According to ML-r²SCAN, Ra2MgTe3O12 [R-3m] has a longitudinal acoustic velocity of 5.11 km s⁻¹.
According to ML-r²SCAN, ErLuNi8P4 [P-1] has a longitudinal acoustic velocity of 5.67 km s⁻¹.
According to ML-r2SCAN+rVV10, Sr2ZnSbP [P2_1/m] has a longitudinal acoustic velocity of 3.92 km s⁻¹.
According to ML-r²SCAN, boron antimonide (BSb) [R-3m] has a longitudinal acoustic velocity of 5.49 km s⁻¹.
At the ML-r²SCAN level, Sc4Pt2NiCu [R-3m] shows a longitudinal acoustic velocity of 4.73 km s⁻¹.
According to ML-r²SCAN, cesium magnesium phosphate (CsMgPO4) [P2_1/c] has a longitudinal acoustic velocity of 4.24 km s⁻¹.
At the ML-r2SCAN+rVV10 level, Ba2ZnSbAs [P21/m] shows a longitudinal acoustic velocity of 3.24 km s⁻¹.
According to ML-r²SCAN, Ir2Cu2Zn5 [P-1] has a longitudinal acoustic velocity of 4.44 km s⁻¹.
According to ML-r2SCAN+rVV10, Si2CO2 [P1] has a longitudinal acoustic velocity of 8.97 km s⁻¹.
According to ML-r²SCAN, Cu2ScSiO4 [P-3m1] has a longitudinal acoustic velocity of 7.19 km s⁻¹.
According to ML-r²SCAN, KNb3Bi4Pd4Au [P2_1/c] has a longitudinal acoustic velocity of 2.94 km s⁻¹.
At the ML-r²SCAN level, V4In4Co3Ni4Ir [P4mm] shows a longitudinal acoustic velocity of 5.11 km s⁻¹.